In8Sb3 [C2/m] was studied in ML-r2SCAN+rVV10, where its Poisson's ratio σ equals 0.40.
Ta2Mn2NbBO12 [P-1] was studied in ML-r2SCAN+U, where its Poisson's ratio σ equals 0.29.
Within ML-r²SCAN, Ti4Zn5Ni7Ir6Pd6 [C2/m] is found to have a Poisson's ratio σ of 0.32.
Sc2HfInC [P4/mmm] was studied in ML-r²SCAN, where its Poisson's ratio σ equals 0.18.